compound & symmetry & system & theory & remark & result \\
\hline
triclinic Ba18Ta2Pt3O20 & No. 2 & - & ML-r2SCAN & - & predicted band gap 1.82 eV \\
monoclinic Ba3LaCuAs4 & No. 11 & - & ML-r2SCAN & - & predicted band gap 0.04 eV \\
amorphous As44Zn36Al20 oxide & - & - & ML-r2SCAN+rVV10 & a learned potential made the glass & formation energy -1.95 eV/atom \\
rhombohedral Cu2CrTi3Se8 & No. 166 & - & ML-HSE06 & - & predicted band gap 0.00 eV \\
Ba2Rh & Fddd & (115) surface & ML-r2SCAN & - & surface energy 0.35 J/m2 \\
monoclinic Rb3Sr10Cu2Nb15O50 & No. 10 & (001)-oriented surface & an ML model of the study of adsorption in HSE06 (starting from r2SCAN's structures) & - & adsorption energy of H2O by HSE06 -0.66 eV \\
orthorhombic Rb2Pd3Se4 & No. 70 & barium atom occupying a rubidium lattice site & ML-DD-RSH-CAM & further charges may be stable & transition level above valence band (+1/0) 1.77 eV \\
tetragonal CaMg3SiN4 & No. 88 & arsenic atom occupying a silicon lattice site & ML-r2SCAN with HSE06 band edges & further charges may be stable & transition level above valence band (+1/0) 3.11 eV \\
orthorhombic Ru2PtBi6 & No. 40 & - & ML-r2SCAN+rVV10 & - & energy of formation 0.00 eV/atom \\
a-Si30.9B8.5Zr1.2O24.4N35 & - & - & ML-r2SCAN with HSE06's shift & a learned potential made the glass; this method failed a lab check & predicted Tauc gap 4.12 eV \\
orthorhombic BaHoO(BO3) & No. 62 & single Ba ↔ Ho site swap, charge: 0 & ML-r2SCAN & - & energy to exchange two nearby atoms 1.97 eV \\
In0.125Al0.6875Ga0.1875N/ZnO on GaN(0001) & - & - & ML-HSE06+SOC & this method failed a lab check & hole barrier from the first layer into the second -0.41 eV \\
orthorhombic Sr2BiFeSe5 & No. 62 & - & ML-HSE06 & - & electronic permittivity 7.66 \\
Na3AuO3 & P42/mnm & - & ML-r2SCAN+rVV10 & - & mean electron mass 1.83 m_e \\
amorphous As20Ga80 & - & - & ML-HSE06 & a learned potential made the glass & predicted gap without tail states 1.90 eV \\
NaPrGeO4 & C2/c & neutral O vacancy, O-rich & ML-HSE06 & - & defect formation energy 3.81 eV \\
rhombohedral Fe2Co2Al7 & No. 166 & (0001)-oriented surface & ML-RPBE & - & adsorption energy of OH by RPBE -1.13 eV \\
Cu3Au (111) on top of MgF2 (110) (rutile structure) & - & - & ML-r2SCAN+rVV10 & this method failed a lab check & work of separation 0.54 J/m² \\
triclinic YMgVO5 & No. 2 & (100)-oriented surface, from the bulk band edges & ML-HSE06 & - & ionization energy 8.01 eV \\
triclinic NbV3Mo6 & No. 2 & single Nb ↔ Mo site swap, charge: 0 & ML-r2SCAN & - & energy to exchange two nearby atoms -0.09 eV \\
orthorhombic Sc2HfN2 & No. 71 & single Sc ↔ Hf site swap, charge: 0 & ML-r2SCAN & - & energy to exchange two nearby atoms 0.06 eV \\
Tc5P6 & Cmmm & P migration by the vacancy mechanism, path: the easiest & ML-r2SCAN on a learned potential's paths & - & migration barrier 1.48 eV \\
triclinic Cu8Mn7GeO16 & No. 2 & - & ML-r2SCAN+U & - & bulk modulus 130 GPa \\
Ni (001) on top of BaO-terminated BaSnO3 (001) (cubic perovskite structure) & - & - & ML-r2SCAN+rVV10 with HSE06 band edges & - & electron barrier -0.28 eV \\